* Rb3K2IO6 (space group C2/m): ML-r2SCAN meta-GGA bulk modulus B0 45.0 GPa